ML estimates for known or invented materials (not simulated directly).

* amorphous Ge27Se41S32: ML-r2SCAN with HSE06's shift (remark: a learned potential made the glass; this method failed a lab check) predicted optical band gap E$_{g}$ from the Tauc plot 1.94 eV
* monoclinic La$_{3}$Y$_{2}$V$_{10}$Bi$_{5}$O$_{40}$ (Cc), at 300 K: ML-r2SCAN lattice thermal conductivity κ$_{l}$ in the absence of isotopic disorder 0.94 W/(m K)
* amorphous SiO2/HfO2 with an oxide layer of 75% In and 25% Ba: ML-r2SCAN (remark: a learned potential made the glass; this method failed a lab check; the HfO2 is largely crystalline) ΔV$_{th}$ -0.603 V
* NbAu$_{2}$ contact on 3C-SiC(001): ML-r2SCAN with HSE06 band edges (remark: this method failed a lab check) φ$_{Bn}$ 0.45 eV
* amorphous Zr22Si30Te48: ML-r2SCAN+rVV10 (remark: a learned potential made the glass) ΔE$_{form}$ -0.30 eV/atom
* (010)-oriented monoclinic CaZrInRhO$_{6}$ surface (Pc): ML-r2SCAN surface energy 1.60 J m-2
* CoAlTeO6 (C2/c): ML-r2SCAN+U hole eff. mass 3.01 mₑ
* HfO$_{2}$–MoTa interface, interfacial oxygen 4.5 nm⁻²: ML-r2SCAN (remark: a learned potential made the glass; this method failed a lab check) effective workfunction Φ$_{eff}$ 4.09 eV
* HfO$_{2}$–Os$_{3}$La interface: ML-r2SCAN (remark: a learned potential made the glass) W$_{sep}$ (unrelaxed) 2.57 J m-2
* Zr3Nb2PtAl2 (Cmmm): ML-r2SCAN bulk modulus 140 GPa
* orthorhombic GeS (Pnma), substitutional Zn on the Ge site: ML-r2SCAN+rVV10 with HSE06 band edges (remark: further charges may be stable) transition level ε(+/0) measured from the VBM 0.01 eV
* (2-1-13)-oriented trigonal Sn$_{2}$NbFeB$_{4}$O$_{6}$N$_{4}$ surface (P312): ML-r2SCAN surface energy 1.12 J m-2